Surrogate-model predictions

With ML-estimated r²SCAN, we obtain for V_O-mediated Te_O diffusion in rock salt MgO (q = +2) a migration barrier of 3.39 eV. With ML-predicted HSE06, we obtain for H hopping between interstitial positions in α-quartz O2Si (q = +1) a migration barrier of 0.5 eV. With ML-estimated r²SCAN, we obtain for Sb hopping between interstitial positions in θ-Al2O3 (q = 0) a migration barrier of 0.29 eV. With ML-estimated r²SCAN, we obtain for Sn hopping between interstitial positions in 4H-CSi (q = +4) a migration barrier of 3.48 eV. Calculations on Cl migration by the vacancy mechanism in Si2N2O in Cmc21 (orthorhombic, on N's site, paired with a vacancy of N, charge +3) with ML-predicted r²SCAN yield a migration barrier of 4.43 eV. With ML-HSE06, we obtain for Se hopping between interstitial positions in zircon-type O4SiZr (q = +2) a migration barrier of 1.02 eV. Calculations on B hopping between interstitial positions in cuprite Cu2O (q = +1) with estimated HSE06 yield a migration barrier of 1.16 eV. With estimated r²SCAN, we obtain for Ti hopping between interstitial positions in diamond-cubic C (q = +1) a migration barrier of 1.93 eV. With ML-estimated HSE06, we obtain for vanadium hopping between interstitial positions in α-quartz GeO2 (q = +3) a migration barrier of 0.59 eV. With estimated r²SCAN, we obtain for Ni hopping between interstitial positions in rhombohedral AlLaO3 (q = 0) a migration barrier of 1 eV. With surrogate r²SCAN, we obtain for Ta hopping between interstitial positions in zircon-type HfO4Si (q = +3) a migration barrier of 0.63 eV. With ML-predicted r²SCAN, we obtain for V_Si-mediated Mn_Si diffusion in fluorite-type CoSi2 a migration barrier of 1.84 eV. With ML-estimated r²SCAN, we obtain for V_Si-mediated Be_Si diffusion in diamond-cubic Si (q = 0) a migration barrier of 1.72 eV. Calculations on Lu hopping between interstitial positions in diamond-cubic Ge (q = +3) with surrogate r²SCAN yield a migration barrier of 1.36 eV. With ML-HSE06, we obtain for In hopping between interstitial positions in garnet Al5O12Y3 (q = +1) a migration barrier of 0.71 eV. Calculations on B migration by the vacancy mechanism in Ta in Im-3m (bcc, on Ta's site, paired with a vacancy of Ta) with ML-estimated r²SCAN yield a migration barrier of 1.23 eV. With ML-predicted r²SCAN, we obtain for V_Zr-mediated Fe_Zr diffusion in tetragonal O2Zr (q = -3) a migration barrier of 3.06 eV. With estimated r²SCAN, we obtain for Sn hopping between interstitial positions in hexagonal La2O3 (q = +2) a migration barrier of 1.26 eV. Calculations on Mn hopping between interstitial positions in ordered ferroelectric HfO4Zr (q = +1) with estimated r²SCAN yield a migration barrier of 2.06 eV. Calculations on N hopping between interstitial positions in monoclinic HfO2 (q = -1) with surrogate r²SCAN yield a migration barrier of 2.1 eV. Calculations on V_Ga-mediated P_Ga diffusion in zinc blende AsGa (q = -1) with estimated r²SCAN yield a migration barrier of 2.69 eV. With ML-r²SCAN, we obtain for B hopping between interstitial positions in wurtzite OZn (q = -1) a migration barrier of 1.34 eV. With estimated r²SCAN, we obtain for Sb hopping between interstitial positions in wurtzite AlN (q = +3) a migration barrier of 2.02 eV. Calculations on H hopping between interstitial positions in rutile O2Sn (q = -1) with estimated r²SCAN yield a migration barrier of 0.68 eV. With estimated HSE06, we obtain for Sb hopping between interstitial positions in zinc blende SeZn (q = +3) a migration barrier of 1.16 eV. With ML-r²SCAN, we obtain for P migration by the vacancy mechanism in Co in P63/mmc (hcp, on Co's site, paired with a vacancy of Co) a migration barrier of 0.86 eV. With ML-r²SCAN, we obtain for Au hopping between interstitial positions in zinc blende InP (q = +1) a migration barrier of 0.65 eV. With surrogate r²SCAN, we obtain for Se migration by the vacancy mechanism in Al in Fm-3m (fcc, on Al's site, paired with a vacancy of Al) a migration barrier of 1.05 eV. Calculations on Ta hopping between interstitial positions in zinc blende TeZn (q = +3) with estimated HSE06 yield a migration barrier of 1.51 eV. With ML-r²SCAN, we obtain for Ti migration by the interstitial mechanism in BAs in F-43m (zinc-blende, charge +2) a migration barrier of 2.64 eV. With ML-predicted HSE06, we obtain for Ni hopping between interstitial positions in tetragonal O3SrTi (q = +2) a migration barrier of 1.98 eV. Calculations on V_Ru-mediated Br_Ru diffusion in hcp Ru with ML-predicted r²SCAN yield a migration barrier of 2.03 eV.